A fitted model's guesses for real and hypothetical materials.

## amorphous Nb0.9Zr0.1O2.45 on Ge7Sn
ML-r2SCAN with hybrid band edges results
remark: a learned potential made the glass; this method failed a lab check
electron barrier from the semiconductor into the insulator: 1.4 eV

## amorphous BeHfO₃ on top of 1L-WS₂
ML-r2SCAN with hybrid band edges results
remark: a learned potential made the glass; this method failed a lab check
electron barrier from the semiconductor into the insulator: 2.4 eV

## amorphous Al0.6Pr0.4O1.5 on monolayer MoS2
ML-r2SCAN with hybrid band edges results
remark: a learned potential made the glass; this method failed a lab check; 4f levels left out
electron barrier from the semiconductor into the insulator: 3.2 eV

## amorphous TiO₁.₄₅N₀.₃₆ on top of 1L-WS₂
ML-r2SCAN with hybrid band edges results
remark: a learned potential made the glass; this method failed a lab check
electron barrier from the semiconductor into the insulator: -0.1 eV